A fitted model's guesses:

tetragonal Co4In6Ni2Sn3Y9 [P4/n]; ML-r2SCAN; lateral contraction ratio ν 0.267
Sr8PdAg2Au [P2/m]; ML-r2SCAN; lateral contraction ratio ν 0.303
Ra2LaSi2W3O13 [P21/c]; ML-r2SCAN+U; lateral contraction ratio ν 0.296
Sc4PdNi3 [C2/m]; ML-r2SCAN; lateral contraction ratio ν 0.352
tetragonal Bi2Pd6Sn [I4mm]; ML-r2SCAN; lateral contraction ratio ν 0.373
tetragonal AsPd6Te [P4/mmm]; ML-r2SCAN; lateral contraction ratio ν 0.426
monoclinic Mg3MnSe4 [P2/c]; ML-r2SCAN; lateral contraction ratio ν 0.234
TiTeS [P3m1]; ML-r2SCAN+rVV10; lateral contraction ratio ν 0.233
orthorhombic MgPRh2 [Cmcm]; ML-r2SCAN; lateral contraction ratio ν 0.322
tetragonal Cu4InSc5 [P4/mmm]; ML-r2SCAN; lateral contraction ratio ν 0.289
tetragonal CdGa2O4 [I-4]; ML-r2SCAN+rVV10; lateral contraction ratio ν 0.358
tetragonal GaIn8La2 [P4/mmm]; ML-r2SCAN; lateral contraction ratio ν 0.311
tetragonal HfPdZr2 [P4/mmm]; ML-r2SCAN; lateral contraction ratio ν 0.331
wurtzite-stannite Cu2MgS4Si; ML-r2SCAN+rVV10; lateral contraction ratio ν 0.327
Bi2Au3Al2 [R-3m]; ML-r2SCAN; lateral contraction ratio ν 0.392
tetragonal Cu4Lu3Mg4Mn12Pd9 [I4/mmm]; ML-r2SCAN; lateral contraction ratio ν 0.295
orthorhombic As3CdNaO6 [Pbca]; ML-r2SCAN; lateral contraction ratio ν 0.287
cubic CCu3 [Fm-3]; ML-r2SCAN; lateral contraction ratio ν 0.340
triclinic C10H8O2F [P-1]; ML-r2SCAN+rVV10; lateral contraction ratio ν 0.323
trigonal O6PbSbTi [P312]; ML-r2SCAN; lateral contraction ratio ν 0.300
trigonal Ba3LaPd2Rh4Y2 [P-3m1]; ML-r2SCAN; lateral contraction ratio ν 0.344
orthorhombic Co4La2Mg [Cmmm]; ML-r2SCAN; lateral contraction ratio ν 0.327
trigonal Pt2Th3 [P-3m1]; ML-r2SCAN; lateral contraction ratio ν 0.369
tetragonal Cu2MnZn9 [P4/mmm]; ML-r2SCAN; lateral contraction ratio ν 0.332
monoclinic As4Os7Sc3 [C2/m]; ML-r2SCAN; lateral contraction ratio ν 0.308
Zr2RhGe [P2/c]; ML-r2SCAN; lateral contraction ratio ν 0.343
tetragonal CrIr2Zn [P4/mmm]; ML-r2SCAN+rVV10; lateral contraction ratio ν 0.289
orthorhombic Cr2Ge4LuSi [Pnma]; ML-r2SCAN; lateral contraction ratio ν 0.178
tetragonal Ga2RuS4 [I-4]; ML-r2SCAN; lateral contraction ratio ν 0.265
tetragonal AuCu2OSe4 [I-42m]; ML-r2SCAN; lateral contraction ratio ν 0.409
Sc2Ta2GaIr15W2 [P63/mmc]; ML-r2SCAN; lateral contraction ratio ν 0.279
orthorhombic La3Pt2Si4Ti2 [Immm]; ML-r2SCAN; lateral contraction ratio ν 0.290